Surrogate-model predictions

Within ML-HSE06, the complex formed by an interstitial potassium atom and tantalum replacing hafnium in ferroelectric orthorhombic hafnia (remark: shallow levels aren't counted) is found to have a (2+/1+) charge transition level above the VBM of 4.45 eV.